Surrogate-model predictions

Formula & Theory & Remark & Work of separation [J m-2] \\
\hline
cubic FeNi$_{3}$ (111)/cubic SrTl (111) & ML-r²SCAN+rVV10 & - & 2.1 \\
cubic Nb$_{3}$Sn (111)/fluorite-type PrH$_{2}$ (111) & ML-r²SCAN+rVV10 & - & 2.2 \\
Sr (111)/MnP-structured NiGe (111) & ML-r²SCAN+rVV10 & this method has passed no lab check, and failed one on pairs that react & 1.9 \\
tetragonal Nb$_{5}$Si$_{3}$ (100)/fcc Ag (111) & ML-r²SCAN+rVV10 & - & 2.6 \\
orthorhombic FeAl$_{6}$ (111)/cubic FeNi$_{3}$ (100) & ML-r²SCAN+rVV10 & - & 4.4 \\
β′-NbRu (101)/cubic YNiBi (100) & ML-r²SCAN+rVV10 & this method failed a lab check: work of separation & 2.9 \\
tetragonal ZrO$_{2}$ (001)/tetragonal PrOBr (001) & ML-r²SCAN+rVV10 & - & 0.3 \\
cubic GaP (110)/cubic KBr (100) & ML-r²SCAN+rVV10 & - & 0.2 \\